According to ML-r2SCAN+rVV10, amorphous Ti44Na36Hf20 oxide (remark: a learned potential made the glass) has a per-atom formation energy of -3.16 eV/atom. According to ML-r2SCAN+rVV10, amorphous W52B36O12 at 2.239 g/cm³ (remark: a learned potential made the glass) has a per-atom formation energy of -0.07 eV/atom. At the ML-r2SCAN+U level, PbMoO5 (C2/c) shows an effective mass of electrons of 0.93 m₀. At the ML-HSE06 level, Ca$_2$Al$_5$F$_{19}$ (1 1 $\bar{1}$) (C2/m) (from the bulk band edges) shows a valence band maximum below the vacuum level of 11.33 eV. According to ML-r2SCAN+rVV10, bilayer Pd2SbS2 (remark: this method failed a lab check) has a work of separation of 0.557 J m-2. At the ML-r2SCAN+rVV10 with HSE06 band edges level, the fluorite-type BaF$_2$(110)–Cd(0001) interface shows an electron barrier height of 3.46 eV. At the ML-r2SCAN level, Ta2FeMn (Fm-3m) shows a G-modulus of 101 GPa. According to ML-r2SCAN+rVV10 with HSE06 band edges, I4/mcm TlInTe2(100) on Cmc21 Al4CO4(110) has a valence band step from Al$_4$CO$_4$ to TlInTe$_2$ of 1.81 eV. At the ML-r2SCAN level, Cu$_2$AuZn$_5$ (Fmmm) shows an enthalpy of formation of -0.10 eV/atom. At the ML-r2SCAN+rVV10 level, LaPt$_2$(110) on a cubic ZnF$_2$(111) substrate (remark: this method failed a lab check) shows a work of separation of 1.60 J m-2. At the ML-r2SCAN level, CrFe18Co2Pd12 (I4/mmm) shows an estimated bandgap energy of 0.00 eV. According to ML-r2SCAN, Sr$_4$Ba$_2$Hf$_5$GeO$_{18}$ (P$\bar{3}$m1) has an electronic dielectric permittivity ε$_{el}$ (r2SCAN meta-GGA) of 4.18.